Estimated by a model fitted to DFT

We ran ML-predicted HSE06 on the first-neighbour pair formed by W on the Ga sublattice and Mg on the Ga sublattice in crystalline InGaZnO4, with Ga and Zn ordered in rows and found that its binding energy in the neutral charge state is 3 eV.
When Mo on In's site next to Mo on In's site in bixbyite In2O3 in Ia-3 is calculated with ML-estimated HSE06, the fixed-charge binding energy (q = +3) is -0.38 eV.
When the Cl_O-Co_i pair in α-Al2O3 is calculated with ML-estimated HSE06, the charge-conserving binding energy for Cl_O(+1) + Co_i(+3) → Cl_O–Co_i(+4) is -1 eV.
When P on Al's site next to Ti on Al's site in wurtzite AlN is calculated with estimated HSE06, the neutral-state association energy is 0.8 eV.
When Y on Hf's site next to interstitial N in monoclinic HfO2 is calculated with estimated HSE06, the charge-neutral pair binding energy is 2.6 eV.
When Al replacing a Si atom next to K in place of one Si atom in alpha-quartz SiO2 in P3221 is calculated with estimated HSE06, the binding energy at E_F = the valence band's top is 1.85 eV.
We ran ML-predicted HSE06 on substitutional copper on the gallium sublattice next to lithium in place of one gallium atom in wurtzite GaN and found that its pair binding energy (Cu_Ga(-1) + Li_Ga(-1) → Cu_Ga–Li_Ga(-2)) is 0.08 eV.
When C on Hf's site next to Ca on Hf's site in HfZrO4 in Pc (an ordered alloy) is calculated with estimated HSE06, the binding energy (positive if they attract) (C_Hf(-2) + Ca_Hf(-2) → C_Hf–Ca_Hf(-4)) is -0.05 eV.
When the first-neighbour pair formed by an extra Cr atom between lattice sites and an interstitial Fe atom in diamond cubic Si is calculated with ML-estimated HSE06, the binding energy in the neutral charge state is 0.56 eV.
When a nearest-neighbor pair of a Ni atom at an interstitial site and La substituting for Zr in monoclinic ZrO2 in P21/c is calculated with ML-predicted HSE06, the energy released by the reaction La_Zr(-1) + Ni_i(+1) → La_Zr–Ni_i(0) is 0.47 eV.
We ran ML-estimated HSE06 on O on Te's site next to interstitial Mn in cubic CdTe and found that its energy gain upon O_Te(0) + Mn_i(+1) → O_Te–Mn_i(+1) is 0.39 eV.
We ran ML-HSE on Zn on Si's site next to interstitial vanadium (V, which isn't a vacancy) in 4H-SiC in P63mc and found that its binding energy (positive if they attract) (Zn_Si(-2) + vanadium_i(+1) → Zn_Si–vanadium_i(-1)) is 1.85 eV.
When the 1NN complex of Se occupying one As site with the C-on-As substitution in zinc-blende AlAs in F-43m is calculated with ML-estimated HSE06, the binding energy, neutral complex from neutral partners is 2.47 eV.
When Be on the Ga sublattice and Al at a site normally held by Ga side by side in zinc-blende GaAs is calculated with estimated HSE06, the pair binding energy for a Fermi level at the conduction band's bottom is -0.02 eV.
We ran ML-HSE06 on a single Al atom replacing Sr paired with Ag at a site normally held by Ti at nearest-neighbour distance in tetragonal SrTiO3 and found that its E_B (neutral) is 3.17 eV.
When copper on the scandium site next to lanthanum in place of one scandium atom in bixbyite Sc2O3 is calculated with estimated HSE06, the energy released by the reaction Cu_Sc(0) + La_Sc(0) → Cu_Sc–La_Sc(0) is 0.6 eV.